Estimates for ideal, clean interfaces

formula & theory & ideal work of separation (W$_{sep}$) [J/m2] \\
\hline
Fm-3m Cu(100) on Im-3m Ta(110) & ML-estimated r²SCAN+rVV10 & 4 \\